Approximate values: calculated results with some random noise added.

As for a H–Al defect pair (H$_{i}$–Al$_{Ti}$) in tetragonal SrTiO$_3$ (remark: sensitive to the host's soft mode; the perfect host can distort, which the reference lacks), the binding energy E$_b$ (neutral pair from neutral constituents, positive = bound) with approximate HSE06 hybrid DFT comes out at about 3.30 eV.
The approximate HSE06 hybrid DFT functional places the binding energy E$_b$ (neutral pair from neutral constituents, positive = bound) for a vacancy–Hf defect pair (Vac$_{O}$–Hf$_{Ga}$) in beta-Ga$_2$O$_3$ at about -0.6 eV.
As for Fe on Ga's site next to Zn on Ga's site in wurtzite GaN (P63mc), the binding energy E$_b$ (neutral pair from neutral constituents, positive = bound) with approximate HSE06 hybrid DFT comes out at about 0.16 eV.
Next is a Sr–Al defect pair (Sr$_{Hf}$–Al$_{Hf}$) in polar orthorhombic HfO$_2$ (Pca2$_1$) (remark: the host may rearrange around Al_Hf–Sr_Hf(0)), where approximate HSE06 hybrid DFT puts the binding energy E$_b$ (neutral pair from neutral constituents, positive = bound) at 1.16 eV.
We report the approximate HSE06 hybrid DFT binding energy E$_b$ (neutral pair from neutral constituents, positive = bound) for F on O's site next to Hf on La's site in hexagonal La2O3 (P-3m1) (remark: a level of F_O(0) may be missing; a level of Hf_La(0) may be missing) as 0.75 eV.
Note on a P–C defect pair (P$_{N}$–C$_{N}$) in wurtzite GaN (P6$_3$mc): binding energy E$_b$ (neutral pair from neutral constituents, positive = bound) with approximate HSE06 hybrid DFT is about 0.5 eV.
Here the binding energy E$_b$ (neutral pair from neutral constituents, positive = bound) for a F–Cd defect pair (F$_{N}$–Cd$_{Ga}$) in wurtzite GaN (P6$_3$mc) is given by approximate HSE06 hybrid DFT as about 3.36 eV.
The approximate HSE06 hybrid DFT value of the binding energy E$_b$ (neutral pair from neutral constituents, positive = bound) for In on Ga's site next to interstitial H in wurtzite GaN (P63mc) is 0.05 eV.
Checked the approximate HSE06 hybrid DFT binding energy E$_b$ (neutral pair from neutral constituents, positive = bound) for a Se–Pt defect pair (Se$_{Si}$–Pt$_{Si}$) in diamond cubic Si and got 1.91 eV.
If approximate HSE06 hybrid DFT is used for Mg on Si's site next to S on O's site in alpha-quartz SiO2 (P3221) (remark: the host may rearrange around Mg_Si(0)), the resulting binding energy E$_b$ (neutral pair from neutral constituents, positive = bound) is 4.1 eV.
With approximate HSE06 hybrid DFT, the binding energy E$_b$ (neutral pair from neutral constituents, positive = bound) for a N–F defect pair (N$_{O}$–F$_{O}$) in α-quartz SiO$_2$ (remark: F_O–N_O(0) has rearranged away from the named sites; the host may rearrange around F_O(0)) is 5.00 eV.
With approximate HSE06 hybrid DFT, the binding energy E$_b$ (neutral pair from neutral constituents, positive = bound) for a vacancy–Hf defect pair (Vac$_{O}$–Hf$_{Zr}$) in monoclinic ZrO$_2$ is about 0.25 eV.
